Surrogate-model predictions

cubic Sc3InN (100) on cubic strontium fluoride (110) was studied in estimated r²SCAN+rVV10 (remark: this method failed a lab check: work of separation), where its work of separation equals 0.78 J/m².
Within estimated r²SCAN+rVV10, P63/mmc WSe2(0001) on Fd-3m ZnCr2O4(111) is found to have a work of separation of 0.36 J/m².
hexagonal titanium silicon carbide (0001) on tetragonal barium hydride bromide (001) was studied in estimated r²SCAN+rVV10 (remark: this method failed a lab check: work of separation), where its work of separation equals 0.86 J/m².
orthorhombic IrGe (011) on cubic palladium (111) was studied in estimated r²SCAN+rVV10, where its work of separation equals 3.29 J/m².
cubic aluminum (100) on cubic cadmium selenide (100) was studied in estimated r²SCAN+rVV10 (remark: this method failed a lab check: work of separation), where its work of separation equals 0.72 J/m².
Within estimated r²SCAN+rVV10, rhombohedral Ti5Al2C3 (0001) on monoclinic Ga4GeO8 (20-1) (remark: this method failed a lab check: work of separation) is found to have a work of separation of 3.91 J/m².
cubic tetrairon nitride (111) on cubic boron nitride (111)A was studied in estimated r²SCAN+rVV10 (remark: this method failed a lab check: work of separation), where its work of separation equals 5 J/m².
Within estimated r²SCAN+rVV10, orthorhombic nickel diantimonide (101) on cubic nickel disilicide (111) is found to have a work of separation of 1.53 J/m².
Within estimated r²SCAN+rVV10, orthorhombic chromium tetraboride (001) on trigonal lead metaantimonate (10-11) (remark: this method failed a lab check: work of separation) is found to have a work of separation of 2.24 J/m².
Within estimated r²SCAN+rVV10, tetragonal iron platinum (001) on hexagonal molybdenum mononitride (10-10) is found to have a work of separation of 4.09 J/m².
Within estimated r²SCAN+rVV10, cubic iridium (111) on cubic lead telluride (100) (remark: this method failed a lab check: work of separation) is found to have a work of separation of 1.94 J/m².
hexagonal LaGa2 (0001) on cubic gallium phosphide (110) was studied in estimated r²SCAN+rVV10 (remark: this method failed a lab check: work of separation), where its work of separation equals 1.93 J/m².
hexagonal Zr5Si3 (10-10) on hexagonal Hf5Ge3 (10-10) was studied in estimated r²SCAN+rVV10, where its work of separation equals 4.91 J/m².
Within estimated r²SCAN+rVV10, tetragonal Pt3Ge (211) on hexagonal hafnium (0001) is found to have a work of separation of 5.23 J/m².
Within estimated r²SCAN+rVV10, cubic YAg (111) on trigonal calcium iodide (0001) (remark: this method failed a lab check: work of separation) is found to have a work of separation of 0.32 J/m².
tetragonal Ga2AsP (112) [zincblende (110)] on cubic Cu3VS4 (110) was studied in estimated r²SCAN+rVV10, where its work of separation equals 1.01 J/m².
Within estimated r²SCAN+rVV10, orthorhombic Nb2B3 (010) on orthorhombic Zr2Se (100) is found to have a work of separation of 2.59 J/m².
Within estimated r²SCAN+rVV10, CuPd(110) on HfN(110) (rock salt structure) (remark: this method has passed no lab check, and failed one on pairs that react) is found to have a work of separation of 3.69 J/m².
Within estimated r²SCAN+rVV10, cubic hafnium nitride (100) on hexagonal Ta2GaC (0001) is found to have a work of separation of 3.07 J/m².
Within estimated r²SCAN+rVV10, rhombohedral boron (01-12) on rhombohedral tellurium trioxide (01-12) is found to have a work of separation of 6.21 J/m².
Within estimated r²SCAN+rVV10, P4/nmm InBi(001) on I41/amd TbVO4(110) (remark: this method failed a lab check: work of separation) is found to have a work of separation of 0.37 J/m².
cubic molybdenum (110) on tetragonal Nb4O5 (201) was studied in estimated r²SCAN+rVV10, where its work of separation equals 3.12 J/m².
rhombohedral alumina (0001) on orthorhombic BaCu2Se2 (001) was studied in estimated r²SCAN+rVV10, where its work of separation equals 1.24 J/m².
Within estimated r²SCAN+rVV10, hexagonal Nb3S4 (10-10) on cubic sodium (110) is found to have a work of separation of 1.19 J/m².